Rough figures, taken from calculations and perturbed at random

compound	system	theory	remark	result
diamond	Al substituting for C paired with a B_C substitution	approximate HSE06	-	position of the -1/-2 level above the VBM 4.4 eV
wurtzite ZnO	Li interstitial in the first coordination shell of substitutional Na on the Zn site	approximate HSE06	a level of Na_Zn may be missing	binding energy (positive if they attract) (Fermi level at mid-gap) 0.92 eV